Surrogate-model predictions

Task: estimate the ML-predicted HSE06 result for W on Ge's site next to Y on Ge's site in α-quartz GeO2 [P3121] (remark: shallow levels aren't counted).
Answer: ε(+1/0) − E_v 3.6 eV